Learned estimates of DFT results

compound, method, remark, gate threshold voltage shift [V]
amorphous SiO2/HfO2 gate stack with 50% Ca–50% Sc oxide dipole layer, ML-DFT-r2SCAN, a learned potential made the glass; this method failed a lab check; the HfO2 is largely crystalline, -0.524
amorphous SiO2/HfO2 gate stack with 75% Ge–25% Ti oxide dipole layer, ML-DFT-r2SCAN, a learned potential made the glass; this method failed a lab check; the HfO2 is largely crystalline, -0.070
amorphous SiO2/HfO2 with an oxide layer of 75% Ra and 25% Al, ML-DFT-r2SCAN, a learned potential made the glass; this method failed a lab check; the HfO2 is largely crystalline, -0.882
amorphous SiO2/HfO2 gate stack with 75% Sc–25% Ga oxide dipole layer, ML-DFT-r2SCAN, a learned potential made the glass; this method failed a lab check; the HfO2 is largely crystalline, -0.092
amorphous SiO2/HfO2 gate stack with 75% Sn–25% Ge oxide dipole layer, ML-DFT-r2SCAN, a learned potential made the glass; this method failed a lab check; the HfO2 is largely crystalline, -0.036
amorphous SiO2/HfO2 with an oxide layer of 75% Ba and 25% Yb, ML-DFT-r2SCAN, a learned potential made the glass; this method failed a lab check; the HfO2 is largely crystalline, -1.164
"a-SiO2/a-HfO2 (oxide layer: 50% Gd + 50% Ca, 10.9×10¹⁴ cations/cm²)", ML-DFT-r2SCAN, a learned potential made the glass; this method failed a lab check; the HfO2 is largely crystalline, -0.698
amorphous SiO2/HfO2 with an oxide layer of 75% Lu and 25% Y, ML-DFT-r2SCAN, a learned potential made the glass; this method failed a lab check; the HfO2 is largely crystalline, -0.270
amorphous SiO2/HfO2 gate stack with 75% W–25% Nd oxide dipole layer, ML-DFT-r2SCAN, a learned potential made the glass; this method failed a lab check; the HfO2 is largely crystalline, -0.290
"amorphous SiO2/HfO2 with an oxide layer of Sc, at 10.9×10¹⁴ cations/cm²", ML-DFT-r2SCAN, a learned potential made the glass; this method failed a lab check; the HfO2 is largely crystalline, -0.118
"a-SiO2/a-HfO2 (oxide layer: 50% B + 50% Ho, 10.9×10¹⁴ cations/cm²)", ML-DFT-r2SCAN, a learned potential made the glass; this method failed a lab check; the HfO2 is largely crystalline, -0.237
amorphous SiO2/HfO2 gate stack with 75% Ga–25% Sr oxide dipole layer, ML-DFT-r2SCAN, a learned potential made the glass; this method failed a lab check; the HfO2 is largely crystalline, -0.316
amorphous SiO2/HfO2 gate stack with 50% Mo–50% Hg oxide dipole layer, ML-DFT-r2SCAN, a learned potential made the glass; this method failed a lab check; the HfO2 is largely crystalline, -0.655
amorphous SiO2/HfO2 gate stack with 75% Ge–25% Ga oxide dipole layer, ML-DFT-r2SCAN, a learned potential made the glass; this method failed a lab check; the HfO2 is largely crystalline, -0.006
amorphous SiO2/HfO2 gate stack with 75% Ge–25% Al oxide dipole layer, ML-DFT-r2SCAN, a learned potential made the glass; this method failed a lab check; the HfO2 is largely crystalline, 0.022
amorphous SiO2/HfO2 gate stack with 50% B–50% Lu oxide dipole layer, ML-DFT-r2SCAN, a learned potential made the glass; this method failed a lab check; the HfO2 is largely crystalline, -0.186